Calculated results with some random noise added

zircon-type hafnium(IV) silicate, fluorine-titanium pair (F_{O}–Ti_{Hf}) / approximate DFT-HSE06 (remark: the host may rearrange around F_O(-1)) / binding energy (positive if they attract) (F_O(-1) + Ti_Hf(-2) → F_O–Ti_Hf(-3)) -1.17 eV
alpha-gallium mononitride, cadmium-fluorine pair (Cd_{Ga}–F_{i}) / approximate DFT-HSE06 (remark: Cd_Ga–F_i can rearrange into a lower defect; F_i can rearrange into a lower defect) / binding energy (positive if they attract) (Cd_Ga(-1) + F_i(-1) → Cd_Ga–F_i(-2)) -0.11 eV
zinc-blende gallium monoarsenide, nitrogen-hydrogen pair (N_{As}–H_{i}) / approximate DFT-HSE06 / binding energy (positive if they attract) (N_As(0) + H_i(+1) → N_As–H_i(+1)) 1.23 eV
beta-trisilicon tetranitride [P6_3/m], carbon-phosphorus pair (C_{N}–P_{Si}) / approximate DFT-HSE06 / binding energy (positive if they attract) (C_N(-1) + P_Si(+1) → C_N–P_Si(0)) 1.29 eV
diamond-cubic germanium [Fd-3m], antimony-fluorine pair (Sb_{Ge}–F_{i}) / approximate DFT-HSE06 / binding energy (positive if they attract) (between neutral defects) 0.74 eV
Si2N2O [Cmc21], C on N's site next to a vacancy of O / approximate DFT-HSE06 / binding energy (positive if they attract) (C_N(0) + v_O(+1) → C_N–v_O(+1)) 1.26 eV
ferroelectric orthorhombic hafnium(IV) oxide, silicon-vacancy pair (Si_{Hf}–Va_{O}) / approximate DFT-HSE06 / transition level above valence band (-2/-3) 4.81 eV
ZB indium monophosphide, sulfur-vacancy pair (S_{P}–Va_{In}) / approximate DFT-HSE06 (remark: S_P–v_In can rearrange into a lower defect; v_In can rearrange into a lower defect) / binding energy (positive if they attract) (S_P(+1) + v_In(-2) → S_P–v_In(-1)) 1.25 eV
TiN [Fm-3m], Ni migration by the vacancy mechanism, rock-salt, on Ti's site, paired with a vacancy of Ti / approximate DFT-r2SCAN / migration barrier (in all three dimensions) 2.35 eV
wurtzite AlN [P63mc], Be on Al's site next to Hf on Al's site / approximate DFT-HSE06 / binding energy (positive if they attract) (between neutral defects) 4.58 eV
diamond cubic elemental silicon [Fd-3m], bismuth-indium pair (Bi_{Si}–In_{Si}) / approximate DFT-HSE06 / binding energy (positive if they attract) (between neutral defects) 1.41 eV
gallium(III) antimonide-I, silicon-hydrogen pair (Si_{Sb}–H_{i}) / approximate DFT-HSE06 / binding energy (positive if they attract) (Si_Sb(-1) + H_i(+1) → Si_Sb–H_i(0)) 0.6 eV
alpha-aluminum(III) oxide [R-3c], zirconium-zirconium pair (Zr_{Al}–Zr_{Al}) / approximate DFT-HSE06 / binding energy (positive if they attract) (Zr_Al(+1) + Zr_Al(+1) → Zr_Al–Zr_Al(+2)) -0.18 eV
zinc-blende boron monoarsenide, arsenic-silicon pair (As_{B}–Si_{B}) / approximate DFT-HSE06 / binding energy (positive if they attract) (between neutral defects) 0.31 eV
zinc-blende GaP [F-43m], N on P's site next to Te on P's site / approximate DFT-HSE06 / binding energy (positive if they attract) (N_P(0) + Te_P(+1) → N_P–Te_P(+1)) 0.21 eV
beta-Ga2O3 [C2/m], N on O's site next to Si on Ga's site / approximate DFT-HSE06 (remark: the host may rearrange around N_O–Si_Ga(+6); N_O–Si_Ga(+6) may not be converged; N_O–Si_Ga(+5) is lower with its parts further apart; N_O–Si_Ga(+5) has rearranged away from the named sites; the host may rearrange around N_O–Si_Ga(+5); N_O–Si_Ga(+5) may not be converged) / transition level above valence band (+6/+5) 0.69 eV
fcc platinum, platinum-vacancy-assisted migration of platinum-site germanium / approximate DFT-r2SCAN / migration barrier (in all three dimensions) 1.05 eV
cuprite (red copper oxide), chlorine-magnesium pair (Cl_{O}–Mg_{Cu}) / approximate DFT-HSE06 (remark: Cl_O–Mg_Cu(0) can rearrange into a lower defect; Cl_O–Mg_Cu can rearrange into a lower defect; the host may rearrange around Cl_O(-1)) / binding energy (positive if they attract) (Cl_O(-1) + Mg_Cu(+1) → Cl_O–Mg_Cu(0)) 0.83 eV
bixbyite diindium trioxide [Ia-3], hafnium-molybdenum pair (Hf_{In}–Mo_{In}) / approximate DFT-HSE06 / binding energy (positive if they attract) (Hf_In(+1) + Mo_In(+2) → Hf_In–Mo_In(+3)) -0.66 eV
hexagonal lanthanum sesquioxide [P-3m1], nitrogen-yttrium pair (N_{O}–Y_{La}) / approximate DFT-HSE06 (remark: the host may rearrange around N_O–Y_La(+2)) / transition level below conduction band (+2/0) 3.1 eV
4H-carborundum [P6_3mc], nitrogen-sulfur pair (N_{C}–S_{C}) / approximate DFT-HSE06 / binding energy (positive if they attract) (N_C(+1) + S_C(+2) → N_C–S_C(+3)) -0.6 eV
rutile SnO2 [P42/mnm], Zn on Sn's site next to a vacancy of O / approximate DFT-HSE06 (remark: the host may rearrange around Zn_Sn(+2)) / binding energy (positive if they attract) (Fermi level at the valence band's top) 0.8 eV
h-BN [P63/mmc], Al on B's site next to C on N's site / approximate DFT-HSE06 / transition level below conduction band (+1/0) 4.23 eV
monoclinic zirconium(IV) oxide, migration of the silver interstitial, singly positive / approximate DFT-r2SCAN / migration barrier (in all three dimensions) 2.11 eV
rock-salt magnesium monoxide, nitrogen-hydrogen pair (N_{O}–H_{i}) / approximate DFT-HSE06 / binding energy (positive if they attract) (Fermi level at mid-gap) 2.98 eV
CdTe [F-43m], Si migration by the interstitial mechanism, zinc-blende, charge +2 / approximate DFT-HSE06 / migration barrier (in all three dimensions) 0.54 eV
indium gallium zinc oxide [P2/m], tin-vacancy pair (Sn_{Ga}–Va_{In}), chemically ordered alloy / approximate DFT-HSE06 (remark: Sn_Ga–v_In(-2) can rearrange into a lower defect; Sn_Ga–v_In can rearrange into a lower defect) / binding energy (positive if they attract) (Sn_Ga(+1) + v_In(-3) → Sn_Ga–v_In(-2)) 1.14 eV
ordered Hf0.5Zr0.5O2 [Pc], tungsten atom occupying a hafnium lattice site, chemically ordered alloy / approximate DFT-HSE06 (remark: some electrons of W_Hf(-4) may be the host's own; some electrons of W_Hf(-6) may be the host's own; W_Hf(-6) may not be converged; the host may rearrange around W_Hf(-6)) / transition level above valence band (-4/-6) 5.11 eV
tetragonal tin(II) oxide, migration of the potassium interstitial, singly positive / approximate DFT-r2SCAN / migration barrier (within the (0 0 1) plane) 0.75 eV
cubic diamond (carbon), beryllium-carbon pair (Be_{C}–C_{i}) / approximate DFT-HSE06 / binding energy (positive if they attract) (Be_C(-2) + C_i(0) → Be_C–C_i(-2)) 0.95 eV
zircon (ZrSiO4), vacancy-hydrogen pair (Va_{Si}–H_{i}) / approximate DFT-HSE06 (remark: the host may rearrange around v_Si–H_i(0); v_Si(0) can rearrange into a lower defect; the host may rearrange around v_Si(0); v_Si can rearrange into a lower defect) / binding energy (positive if they attract) (between neutral defects) 6.13 eV
2H-tungsten(IV) sulfide, carbon-vacancy pair (C_{S}–Va_{W}) / approximate DFT-HSE06 / binding energy (positive if they attract) (C_S(0) + v_W(-1) → C_S–v_W(-1)) 1.58 eV